These calculated values have been blurred a little, so none is exact

Crystal & Symmetry & Case & Method & Remark & Result \\
\hline
zinc-blende InP & - & Be_In-P_In pair & approximate HSE06 & - & transition level below conduction band (0/-1) 0.3 eV \\
β-Ga2O3 & C2/m & N on O's site next to Zr on Ga's site & approximate HSE06 & - & binding energy for E_F pinned at mid-gap 0 eV \\
In0.5Ga0.5As, with In and Ga in alternate (001) planes (the real alloy is mostly random) & - & tin at an indium site paired with a vacant arsenic site & approximate HSE06 & - & E_B (neutral) 0.14 eV \\
monoclinic HfO2 & - & nearest-neighbor pair of a Nb atom occupying a Hf site and Lu on the Hf site & approximate HSE06 & - & transition level for 0/-1 relative to the VBM 3.6 eV \\
diamond-cubic Ge & Fd-3m & In_Ge-N_Ge complex & approximate HSE06 & - & binding energy (positive if they attract) (between neutral defects) 1.34 eV \\
GaN & P63mc & vacancy-mediated scandium diffusion, wurtzite, on Ga's site, paired with a vacancy of Ga, charge -3 & approximate HSE06 & - & long-range migration barrier (within the (0 0 1) plane) 2.19 eV \\
ZnSe & F-43m & mobile interstitial Ru with charge 0, zinc-blende, unpaired electrons: 2 & approximate r2SCAN & - & migration barrier (in all three dimensions) 1.26 eV \\
diamond cubic Si & Fd-3m & N occupying one Si site as a nearest neighbour of Ga on the Si sublattice & approximate HSE06 & - & binding energy (positive if they attract) (between neutral defects) 2.23 eV \\
h-BN & P63/mmc & complex of B on the N sublattice and an empty N lattice site at nearest-neighbour separation & approximate HSE06 & - & binding energy of the complex formed via B_N(0) + v_N(+1) → B_N–v_N(+1) 1.2 eV \\
diamond & - & S substituting for C beside substitutional As on the C sublattice & approximate HSE06 & As_C–S_C(0) has rearranged away from the named sites; the host may rearrange around As_C–S_C(0); As_C–S_C(-1) has rearranged away from the named sites; the host may rearrange around As_C–S_C(-1) & E(0/-1) − E_VBM 3.12 eV \\
wurtzite AlN & - & B_Al-Hf_Al pair & approximate HSE06 & - & transition level above valence band (+1/0) 4.38 eV \\
hafnon, HfSiO4 & - & empty O lattice site and the Al_Si substitutional defect side by side & approximate HSE06 & - & +1/0 charge-state transition energy above the VBM 4.47 eV \\